Estimates for ideal, clean interfaces

ZrB2(10-11) grown on FeB(001) | ML-predicted r2SCAN+rVV10 | work of interfacial separation 3.65 J m-2
Pd3Sn(100) grown on YP(100) | ML-predicted r2SCAN+rVV10 | work of interfacial separation 2.78 J m-2
V3Sn(110) grown on β-W(110) | ML-predicted r2SCAN+rVV10 | work of interfacial separation 6.69 J m-2
SrMg(110) grown on LaScO3(001) | ML-predicted r2SCAN+rVV10 (remark: this method failed a lab check: work of separation) | work of interfacial separation 1.48 J m-2